Formula, Symmetry, Case, Method, Remark, Result
GeBiTeO₆, "C2/c, monoclinic", -, ML-HSE06, -, estimated band gap E_g 1.40 eV
"crystalline AlTaN₂/a-HfSiO₄, with 2 interfacial O atoms per nm²", -, -, ML-r2SCAN, a learned potential made the glass; this method failed a lab check, effective work function 4.48 eV
NiLa₄Sb₅, "P4̄m2, tetragonal", "neutral Ni vacancy (V_Ni), at the Ni-rich extreme", ML-r2SCAN+rVV10, -, E_f 0.28 eV
V₂Cr₂AlLiO₈, "C222₁, orthorhombic", -, ML-HSE06, -, estimated band gap E_g 2.73 eV
"Mg₀.₂₅Zn₀.₇₅O/ZnO heterojunction, (0001) orientation, at the in-plane lattice constant of Al₀.₈₁₂₅Ga₀.₁₈₇₅N", -, -, ML-HSE06 + spin-orbit coupling, this method failed a lab check, barrier height for holes going from the first layer to the second layer -0.23 eV
BeGa5SiBN8, P-42m, -, ML-r2SCAN, -, bulk modulus B 220 GPa
W₂Pt₁₂Fe₆GaZn₃, "Pnc2, orthorhombic", -, ML-r2SCAN, -, bulk modulus B 223 GPa
Sn₂Sc₂Sr, "P6₃/mmc, hexagonal", -, ML-HSE06, -, estimated band gap E_g 0.00 eV